Machine-learning estimates, not calculations

[ML-predicted r2SCAN+rVV10] Cmcm BaPdS2(110) deposited on P63/m Si3N4(11-20): work of separation = 1.3 J/m²
[ML-predicted r2SCAN+rVV10] CaWO4(112)/Ce(001) interface (remark: this method failed a lab check: a work of adhesion's change between two substrates): work of separation = 1.5 J/m²
[ML-predicted r2SCAN+rVV10] Im-3m Ta(110) deposited on Fd-3m MgCu2(110): work of separation = 3.52 J/m²
[ML-predicted r2SCAN+rVV10] Pbcn W2C(010) deposited on Cmcm YGe3(010): work of separation = 3.39 J/m²
[ML-predicted r2SCAN+rVV10] P-6m2 ZrTe(10-10) on P6/mmm HfB2(0001): work of separation = 2.63 J/m²
[ML-predicted r2SCAN+rVV10] P-6m2 NbN(10-11) on Cmcm TiSi2(010): work of separation = 3.5 J/m²
[ML-predicted r2SCAN+rVV10] AlPO4(10−12)/Mg(0001) interface (remark: this method failed a lab check: a work of adhesion's change between two substrates): work of separation = 0.69 J/m²
[ML-predicted r2SCAN+rVV10] P213 PtAl(111) on P63/mmc Nd(0001): work of separation = 3.29 J/m²
[ML-predicted r2SCAN+rVV10] Pm-3m CsHgF3(100) on Fm-3m Li3Sb(100): work of separation = 2.88 J/m²
[ML-predicted r2SCAN+rVV10] C2/m TaAs2(20-1) on I4/mmm In(001): work of separation = 1.4 J/m²
[ML-predicted r2SCAN+rVV10] CaO(110)/Pb(001) interface (remark: this method failed a lab check: a work of adhesion's change between two substrates): work of separation = 0.9 J/m²
[ML-predicted r2SCAN+rVV10] I4/mmm In(110) on Pnma PtGe(001): work of separation = 1.6 J/m²
[ML-predicted r2SCAN+rVV10] Pm-3m VIr3(111) deposited on Pbcn Mo2C(010): work of separation = 5.23 J/m²
[ML-predicted r2SCAN+rVV10] P4/mmm CoPt(001) deposited on P42/mnm MgH2(110) (remark: this method failed a lab check: work of separation): work of separation = 2.79 J/m²
[ML-predicted r2SCAN+rVV10] I4/mmm CaO2(001) deposited on I41/a SrZnF4(001): work of separation = 0.75 J/m²
[ML-predicted r2SCAN+rVV10] P6/mmm TaB2(10-12) deposited on R-3c AlF3(01-12) (remark: this method failed a lab check: work of separation): work of separation = 0.68 J/m²
[ML-predicted r2SCAN+rVV10] Pm-3m HfIr3(110) deposited on Pm-3m CsHgF3(110) (remark: this method failed a lab check: work of separation): work of separation = 2.75 J/m²
[ML-predicted r2SCAN+rVV10] P4mm BaTiO3(100) deposited on P42/mnm MgSb2O6(100): work of separation = 0.82 J/m²
[ML-predicted r2SCAN+rVV10] Pnma ZrGe(001) deposited on I222 Ag2BaSnS4(010) (remark: this method failed a lab check: work of separation): work of separation = 1.21 J/m²
[ML-predicted r2SCAN+rVV10] I4/mmm ZrH2(101) on P4/mmm MnIr(101): work of separation = 2.89 J/m²
[ML-predicted r2SCAN+rVV10] I41/amd HfSiO4(101) deposited on F-43m CdTe(110): work of separation = 0.47 J/m²
[ML-predicted r2SCAN+rVV10] Pm-3m LiTl(110) deposited on I4/mcm Mo5Ge3(101): work of separation = 1.84 J/m²
[ML-predicted r2SCAN+rVV10] P6/mmm YSi2(10-11) deposited on P-3m1 Ni2In3(0001): work of separation = 1.72 J/m²
[ML-predicted r2SCAN+rVV10] Fm-3m InTe(110) deposited on R-3c LaCuO3(10-14): work of separation = 1.35 J/m²
[ML-predicted r2SCAN+rVV10] Im-3m Ir3Ge7(110) deposited on Fm-3m Pd(111): work of separation = 3.52 J/m²
[ML-predicted r2SCAN+rVV10] C2/m Hf2Te(100) deposited on Fm-3m Cu(110): work of separation = 2.28 J/m²
[ML-predicted r2SCAN+rVV10] C2 Ni5Ge3(100) deposited on Fm-3m InTe(110): work of separation = 1.78 J/m²
[ML-predicted r2SCAN+rVV10] Pnma NiGe(001) deposited on Fm-3m Rh(111): work of separation = 3.53 J/m²
[ML-predicted r2SCAN+rVV10] Pnma CuSbS2(001) deposited on Pnnm Bi2O2S(110): work of separation = 0.54 J/m²
[ML-predicted r2SCAN+rVV10] Fd-3m LaRh2(110) on P-43m Cu3NbS4(100) (remark: this method failed a lab check: work of separation): work of separation = 2.03 J/m²
[ML-predicted r2SCAN+rVV10] Pm-3m Cu3Au(111) deposited on Pnma BaI2(001) (remark: this method failed a lab check: work of separation): work of separation = 0.65 J/m²
[ML-predicted r2SCAN+rVV10] P4/nmm PaAs2(001) deposited on Fm-3m LaTe(100): work of separation = 1.09 J/m²